# Predictions of a model fitted to DFT (not first-principles results)

Calculations on IrK4Rh3S8 in R-3m with ML-DFT-r2SCAN yield a total (electronic + ionic) dielectric constant of 11.7. With ML-DFT-HSE06, we obtain for O8RhSr4Ta in Cmmm an estimated energy band gap of 3.46 eV. With ML-r2SCAN+rVV10, we obtain for Ca4ScSe5 in I4/mmm a bulk modulus B_0 of 61 GPa. With ML-HSE06 + SOC, we obtain for In0.3125Al0.6875P/Al0.5Ga0.5As on InP(001) (remark: this method failed a lab check) a conduction-band edge of Al0.5Ga0.5As above that of In0.3125Al0.6875P of 0.22 eV. Calculations on Sr3MnSb2O9 in C2/c with ML-r2SCAN+U (remark: without LO-TO splitting) yield a highest Γ-point phonon frequency of 753 cm⁻¹. With ML-DFT-r2SCAN, we obtain for Cs2KO4Ru in I-4 a hole effective mass m_p* of 23.0 mₑ. With an ML model of the study of a defect (r2SCAN+rVV10, against HSE06's band edges), we obtain for O at the H position (OH) in AcH2I in P-3m1 (remark: further charges may be stable) a defect formation energy for a midgap Fermi level, minimized over the allowed atomic chemical potentials of 1.47 eV. With ML-DFT-r2SCAN, we obtain for (Dy,Ta)O_x-inserted amorphous SiO2/HfO2 (inserted cations: 50% Dy, 50% Ta) (remark: a learned potential made the glass; this method failed a lab check; the HfO2 is largely crystalline) a threshold voltage shift ΔV_th of -0.175 V.